Surrogate-model predictions for materials that may not exist (not first-principles results)

[ML-r²SCAN+rVV10] a-Ta0.81Ga0.1Ba0.09O2.27 (remark: a learned potential made the glass): density ρ = 7.18 g/cm3
[ML-r²SCAN] monoclinic AgCr2S4(210) (space group #3): electron work function = 5.70 eV
[ML-r²SCAN] hexagonal HfAsH(11-21) (space group #187): specific surface energy = 1.70 J/m2
[ML-r²SCAN] Cu4Ag2W3Se4S8 (space group P-1): shear modulus G = 10.6 GPa